A fitted model's guesses for real and hypothetical materials:

ML-r²SCAN run on magnesium indium hafnium oxide MgIn2HfO6 [R3, No. 146], at 300 K finished: heat-carrier mean free path (median) = 96 nm
ML-r2SCAN+rVV10 run on ordered In0.75Ga0.25Sb [P-43m, No. 215], at 300 K finished: heat-carrier mean free path (median) = 224 nm
ML-r2SCAN+rVV10 run on Ca4MnTe4S [I-4, No. 82], at 300 K finished: heat-carrier mean free path (median) = 29 nm
ML-r²SCAN run on ordered In1.75Ga0.25O3 [C2/c, No. 15], at 300 K finished: heat-carrier mean free path (median) = 103 nm